Estimates, from a fitted model

Columns: ML-estimated formation enthalpy [eV per atom]; ML-estimated elastic modulus [GPa]; ML-estimated highest phonon frequency [cm⁻¹]; ML-estimated melting point [K]
Ga1 Si1: -0.01 110 380 711
Ba2 O6 Sn1 Ti1: -3.01 260 740 2186
Cu1 H8 O8 Se1: -0.98 39 3134 510
BCl4EuH: -1.71 26 1247 587
Au1 Br1 O1 (R3̄m, rhombohedral): -0.09 37 591 650
Yb4Ho3S2I3O7: -3.12 90 570 1926
Ag1 Cl1 H4 O2: -0.85 21 2808 459
In1 Pt1: -0.55 140 179 1519
Bi1 Ge1: 0.00 56 169 579
Fe7 Ta1: -0.05 230 320 1678
SrTi4Ge3O12 (Im-3): -2.74 180 773 1439
KMnN3O9: -0.80 28 1495 604
Mn1 O8 S6: -1.18 35 982 580
Nd₀.₉Yb₀.₁S₁.₈₅: -2.12 100 354 1840
Cl1 I9 Rh3 Tl1: -0.42 24 257 709
Au1 P2 (Pa3̄, cubic): -0.12 110 485 1137
Ge1 O3: -1.12 64 1051 708
Mg2ZnAs2: -0.60 80 282 1459
Fe2 Pt1 (Fm3̄m, cubic): -0.14 140 239 1654
Cl15 Cs5 Ru2 Ti1: -1.74 18 385 741
Ga24 Lu5: -0.36 100 247 896
Br1 Ce3 O8 Si2: -3.52 140 940 2071
Ir3 O14 Sn15: -1.33 100 575 1327
In2 Y3: -0.55 72 176 1584
Te₀.₂S₀.₈: -0.01 24 427 495
CaTl2I4: -1.12 18 146 726
Ti(NiO2)2: -2.13 200 739 2041
Pd13 Sc1: -0.21 140 224 1740
Mg2 O8 Se3: -1.68 80 858 988
GaFO: -2.61 180 763 1690
As1 Cl5: -0.59 12 470 248
Ga1 K1 S2: -1.26 37 394 1174